Every entry in this file is a machine-learned estimate of what the listed functional would return, not a calculated or measured result. Some random noise has been added.

System: Ca on Ge's site next to interstitial Cr in diamond-cubic Ge (Fd-3m); functional: ML-predicted HSE06 hybrid DFT; binding energy for neutral pair from neutral constituents (> 0 is attractive): 1.62 eV.
The ML-predicted HSE06 hybrid DFT prediction for the binding energy of the complex for neutral defects (positive means attraction) of Cu on Ge's site next to interstitial Ta in diamond-cubic Ge (Fd-3m) is 2.59 eV.
For a substitutional Hf impurity next to a substitutional W impurity in diamond-cubic Ge, ML-predicted HSE06 hybrid DFT gives the complex binding energy (neutral defects, > 0 is attractive) as 1.5 eV.
Going by ML-predicted HSE06 hybrid DFT, the binding energy of the complex for neutral defects (energy released on pairing) for Ta on Si's site next to interstitial Cu in zinc-blende SiGe (F-43m, an ordered alloy) should be 1.1 eV.
The ML-predicted HSE06 hybrid DFT interstitial trapping energy (energy before capture minus energy after, neutral charge states throughout) for interstitial Ti added to a cluster of three Se substituted next to a vacancy in diamond cubic silicon (Fd-3m) is 1.4 eV.
